Approximate values from a learned model for materials that may not exist (not simulated directly):

compound & symmetry & method & estimated band-gap deformation potential dE_g/d ln V [eV] \\
\hline
Sr2SnSe3F2 & Pnma & ML-r2SCAN+rVV10 & -0.02 \\
Ag1 O6 Se2 Y1 & Pna2₁, #33 & ML-r²SCAN & 1.28 \\
B1 Na6 O8 P3 & P31m, #157 & ML-r2SCAN+rVV10 & -1.52 \\
CaZn2O3 & P21 & ML-r²SCAN & -1.79 \\
F6 Ga1 Li3 & Pna2₁, #33 & ML-r²SCAN & -4.74 \\
Ba4 Sb2 Se11 Te1 & Cmc2₁, #36 & ML-r2SCAN+rVV10 & 1.83 \\
Au1 I4 K1 & P2₁/c, #14 & ML-r2SCAN+rVV10 & 1.68 \\
WMo7O24 & R3 & ML-r2SCAN+U & -0.30 \\
ZnFeO2 & R-3m & ML-r2SCAN+U & -2.43 \\
Au1 Bi1 O6 Sc2 & Ibca, #73 & ML-r2SCAN+U & -0.52 \\
Ba2 F8 Y1 & P1̄, #2 & ML-r2SCAN+rVV10 & 0.74 \\
B5 Ba4 Li2 O22 P3 Zn2 & P4̄, #81 & ML-r²SCAN & -5.26 \\
Cu2 Hf1 Na2 Se4 & C2/m, #12 & ML-r²SCAN & 1.64 \\
TiTeO5 & C2/c & ML-r²SCAN & -6.29 \\
C24H32Lu2O22 & R3 & ML-r2SCAN+rVV10 & 1.59 \\
B1 Cd2 Cu1 S4 & I4̄, #82 & ML-r2SCAN+rVV10 & -4.63 \\